Estimates for ideal, clean interfaces

R-3c Ni3C(11-23) on P63/mmc Ru(10-10) was studied in estimated r2SCAN+rVV10, where its ideal work of separation equals 4.47 J/m2.
the OsO2(110)/Sr(111) interface was studied in estimated r2SCAN+rVV10 (remark: this method has passed no lab check, and failed one on pairs that react), where its ideal work of separation equals 2.94 J/m2.
Within estimated r2SCAN+rVV10, I41/amd WB(001) on R-3m Y2C(0001) is found to have an ideal work of separation of 3.57 J/m2.
Within estimated r2SCAN+rVV10, Pm-3m Sc3InN(111) on P-3m1 TiSe2(0001) is found to have an ideal work of separation of 2.02 J/m2.